monoclinic LiHf2N3(10-1) surface [C2/m, #12], from the bulk band edges by ML-DFT-HSE06 → ionisation energy 4.88 eV
Y2Ta3BiTe6O24 [Cm], (001) surface, from the bulk band edges by ML-DFT-HSE06 → ionisation energy 6.39 eV
hexagonal Ra2HoScO5(10-10) surface [P6_3/mmc, #194], from the bulk band edges by ML-DFT-r2SCAN (remark: 4f levels left out) → ionisation energy 3.92 eV
Yb3AuO6 [P-1], (-111) surface, from the bulk band edges by ML-DFT-HSE06 → ionisation energy 7.01 eV
tetragonal Sr8HfTi7O24(110) surface [I4mm, #107], from the bulk band edges by ML-r2SCAN+U → ionisation energy 6.44 eV
hexagonal LaLu2N3(0001) surface [P6_3/mmc, #194], from the bulk band edges by ML-DFT-r2SCAN → ionisation energy 1.77 eV
rhombohedral Ba4PtO6(0001) surface [R-3c, #167], from the bulk band edges by ML-DFT-HSE06 → ionisation energy 3.34 eV
monoclinic Pr2InN3(001) surface [C2/c, #15], from the bulk band edges by ML-DFT-r2SCAN (remark: 4f levels left out) → ionisation energy 4.31 eV
Sm(IO3)3·2H2O [P-1], (001) surface, from the bulk band edges by ML-DFT-HSE06 (remark: 4f levels left out) → ionisation energy 7.75 eV
GdAlF6 [Fm-3m], (111) surface, from the bulk band edges by ML-DFT-r2SCAN → ionisation energy 10.25 eV
Sr2Zn3As2O2 [I4/mmm], (103) surface, from the bulk band edges by ML-DFT-HSE06 → ionisation energy 3.86 eV
orthorhombic NaSi2Tc2Bi6As3(111) surface [Pnma, #62], from the bulk band edges by ML-DFT-r2SCAN → ionisation energy 4.24 eV
tetragonal scandium vanadate(110) surface [I4_1/amd, #141], from the bulk band edges by ML-DFT-HSE06 → ionisation energy 9.10 eV
monoclinic Cu2HgSiSeS3(20-3) surface [Cm, #8], from the bulk band edges by ML-r2SCAN+rVV10 → ionisation energy 5.33 eV
tetragonal Fr2BaAm2O7(001) surface [I4/mmm, #139], from the bulk band edges by ML-DFT-HSE06 → ionisation energy 4.00 eV
cubic cesium hexabromouranate(IV) [Fm-3m, #225], (100)-oriented surface, from the bulk band edges by ML-r2SCAN+U+rVV10 → ionisation energy 5.59 eV
chalcopyrite MgSnSb2(100) surface, from the bulk band edges by ML-DFT-r2SCAN → ionisation energy 4.89 eV
orthorhombic yttrium orthovanadate(001) surface [Cmcm, #63], from the bulk band edges by ML-DFT-r2SCAN → ionisation energy 6.21 eV
monoclinic Sr4Al6Pb2Se15(001) surface [C2, #5], from the bulk band edges by ML-r2SCAN+rVV10 → ionisation energy 6.00 eV
tetragonal Cd2TeO(102) surface [I-42d, #122], from the bulk band edges by ML-DFT-HSE06 → ionisation energy 5.74 eV
triclinic MgMo3S4(2-21) surface [P1, #1], from the bulk band edges by ML-DFT-HSE06 → ionisation energy 5.41 eV
triclinic Ba2Ca3Mn4Cr2CoF26(1-12) surface [P-1, #2], from the bulk band edges by ML-r2SCAN+U → ionisation energy 5.54 eV
tetragonal CaSnF4(211) surface [P4/mmm, #123], from the bulk band edges by ML-DFT-r2SCAN → ionisation energy 6.01 eV
orthorhombic Bi3InO6(130) surface [Cmc2_1, #36], from the bulk band edges by ML-DFT-r2SCAN → ionisation energy 5.45 eV
SbB3O6 [R3], (0001) surface, from the bulk band edges by ML-DFT-r2SCAN → ionisation energy 6.23 eV
triclinic Cs2Li2SiS4(10-2) surface [P-1, #2], from the bulk band edges by ML-r2SCAN+rVV10 → ionisation energy 4.36 eV
monoclinic SrNb2O3(PO4)2(100) surface [C2/c, #15], from the bulk band edges by ML-DFT-r2SCAN → ionisation energy 7.43 eV
cubic Cd3BeSe4(311) surface [P-43m, #215], from the bulk band edges by ML-r2SCAN+rVV10 → ionisation energy 6.06 eV
Rb3In3Cu3MoO12 [P1], (01-1) surface, from the bulk band edges by ML-DFT-r2SCAN → ionisation energy 4.48 eV
monoclinic Sc2Ti2O7(010) surface [C2/m, #12], from the bulk band edges by ML-DFT-r2SCAN → ionisation energy 6.97 eV
trigonal KSc6Zr2N9(0001) surface [P-3m1, #164], from the bulk band edges by ML-DFT-HSE06 → ionisation energy 1.72 eV
tetragonal AgMg2InS4(101) surface [I-42m, #121], from the bulk band edges by ML-DFT-HSE06 → ionisation energy 6.68 eV